Zr5Si4 (P63/mcm) was studied in ML-r2SCAN, where its R(633 nm) equals 51.6 %.
Within ML-r2SCAN + SOC, RaTlF5 (Immm) is found to have an α (VB spin splitting) of 0.0000 eV Å.